Estimates, from a fitted model

# ML-estimated enthalpy of formation from the elements [eV/atom]; ML-estimated volume per atom [Å³]; ML-estimated total thermal conductivity [W/(m K)]
SmN2: -1.1 13.0 9
BiS0.63Se0.37I: -0.39 31 0.60
PdSe2O7: -0.68 14.3 5.1
K2ZrI6: -1.4 41 0.58
Al11Fe4: -0.27 14.2 7.2
Nd(SbSe2)3: -0.71 27 0.69
TbH2I (R-3m): -1.0 18.4 2.9
Cs2BiMoPO8: -2.2 18.6 1.0